Machine-learning estimates, not calculations

When a film of hexagonal Zr(101̄1) on orthorhombic Y₄C₅(010) is calculated with ML-r2SCAN+rVV10, the work of separation is 3.55 J/m².
When a film of tetragonal NiF₂(110) on cubic SiGe(110) is calculated with ML-r2SCAN+rVV10, the work of separation is 1.09 J/m².
When Tl(0001) on Al2O3(11−20) (corundum structure) is calculated with ML-r2SCAN+rVV10 (remark: this method failed a lab check: a work of adhesion's change between two substrates), the work of separation is 0.53 J/m².
When P-3m1 HfTe2(0001) on P-3m1 Ta2C(0001) is calculated with ML-r2SCAN+rVV10, the work of separation is 1.37 J/m².
When Pm-3m SrMg(100) on P63/mmc YSF(0001) is calculated with ML-r2SCAN+rVV10 (remark: this method failed a lab check: work of separation), the work of separation is 1.25 J/m².
When I41/amd YSi2(001) on Pnma Ru4Si3(001) is calculated with ML-r2SCAN+rVV10, the work of separation is 3.52 J/m².
We ran ML-r2SCAN+rVV10 on La(111) deposited on LiF(001) (rock salt type) (remark: this method failed a lab check: a work of adhesion's change between two substrates) and found that its work of separation is 0.3 J/m².
When a film of hexagonal MnSb(101̄0) on MgCu2-type YNi₂(110) is calculated with ML-r2SCAN+rVV10, the work of separation is 2.7 J/m².
We ran ML-r2SCAN+rVV10 on a film of palmierite-type Sr₃V₂O₈(0001) on hexagonal InN(112̄0) and found that its work of separation is 0.87 J/m².
We ran ML-r2SCAN+rVV10 on a film of orthorhombic HfSi₂(010) on tetragonal Zr₃GeO₈(101) (remark: this method failed a lab check: work of separation) and found that its work of separation is 2.17 J/m².
When I4/mcm Ta2Ni(211) on Fd-3m Mg2GeO4(111) is calculated with ML-r2SCAN+rVV10 (remark: this method failed a lab check: work of separation), the work of separation is 2.89 J/m².
We ran ML-r2SCAN+rVV10 on P63/mmc PdTe(0001) on P4/nmm Ba2OTe(001) (remark: this method failed a lab check: work of separation) and found that its work of separation is 0.88 J/m².
When a film of B2 TmTl(110) on tetragonal Ag₂BaGeS₄(110) is calculated with ML-r2SCAN+rVV10 (remark: this method failed a lab check: work of separation), the work of separation is 1.78 J/m².
When K(110) deposited on VSi₂(0001) (C40 type) is calculated with ML-r2SCAN+rVV10 (remark: this method has passed no lab check, and failed one on pairs that react), the work of separation is 0.81 J/m².
We ran ML-r2SCAN+rVV10 on a film of CsCl-type TiRe(110) on tetragonal CuGaS₂(110) (remark: this method failed a lab check: work of separation) and found that its work of separation is 2.76 J/m².
We ran ML-r2SCAN+rVV10 on a film of oP₁₀-CrB₄(001) on orthorhombic FeSe₂(010) (remark: this method failed a lab check: work of separation) and found that its work of separation is 2.12 J/m².
When a film of tetragonal Zr₂Ni(110) on monoclinic Nb₆C₅(111̄) is calculated with ML-r2SCAN+rVV10, the work of separation is 4.21 J/m².
When Fm-3m TiN(100) on Pbcn W2C(101) is calculated with ML-r2SCAN+rVV10, the work of separation is 3.32 J/m².
We ran ML-r2SCAN+rVV10 on a film of cubic TiN(100) on tetragonal Sr₄P₂O(001) (remark: this method failed a lab check: work of separation) and found that its work of separation is 0.7 J/m².
When a film of tetragonal CoPt(100) on cubic BaO(100) is calculated with ML-r2SCAN+rVV10 (remark: this method failed a lab check: work of separation), the work of separation is 1.18 J/m².
When a film of B2 SmRh(111) on tetragonal Mo₂N(001) is calculated with ML-r2SCAN+rVV10, the work of separation is 3.23 J/m².
We ran ML-r2SCAN+rVV10 on a film of α-Tl(0001) on α-CaF₂(111) (remark: this method failed a lab check: work of separation) and found that its work of separation is 0.32 J/m².
When CuPd(110) on LiCl(001) (rock salt structure) is calculated with ML-r2SCAN+rVV10 (remark: this method failed a lab check: a work of adhesion's change between two substrates), the work of separation is 0.55 J/m².
We ran ML-r2SCAN+rVV10 on a film of cubic TiPtGe(110) on cubic CdSe(110) and found that its work of separation is 1.87 J/m².